## BaSnO3 in Pnma, (010) surface
an ML model of the study of adsorption in HSE06 (starting from r2SCAN's structures) results
S adsorption energy (HSE06): 0.1 eV

## niobium zirconium silicide (Nb2ZrSi2) in #12, (31-1) surface plane
ML-RPBE results
DFT-RPBE HCOO adsorption energy: -2.7 eV